Formula & Symmetry & Theory & Formation energy [eV atom⁻¹] \\
\hline
Li2EuF5 & Pnma & ML-DFT (r2SCAN) & -3.61 \\